Estimates, from a fitted model

For each compound: ML-estimated Debye temperature [kelvins]; ML-estimated bulk modulus B [GPa]
Sc2Ni2Ga (P4/mbm, tetragonal): 354 110
SiRe2 (P63/mmc): 363 290
V0.63Nb0.37: 317 180
Si4Ni2Au: 390 160
Sn0.98As0.02O2: 546 210
SrZrAs: 270 62
LaCu1.92Rh0.08Ge2: 343 90
TaGeO2: 337 140
Sn0.4Pb0.6I2 (P6_3mc, hexagonal): 107 17
KMnAl2: 285 32
Au4Ho3Os6Ta6: 255 220
Ga3AgTe2Se3: 207 45
Li3NiPHClO5: 479 57
FeTe0.72S0.28: 210 39
Zn2YFeS6: 305 60
Ge0.99Si0.01Br4: 113 8